Neural-network predictions for materials that may not exist

ML-r²SCAN+rVV10 gives amorphous Sb52Te39S9 (remark: a learned potential made the glass) an elastic modulus (E) of 22.7 GPa.
ML-r2SCAN meta-GGA gives amorphous B₂₁Co₁₈Fe₆₁ (remark: a learned potential made the glass; the modulus is about 15% above a fully relaxed glass's) an elastic modulus (E) of 180 GPa.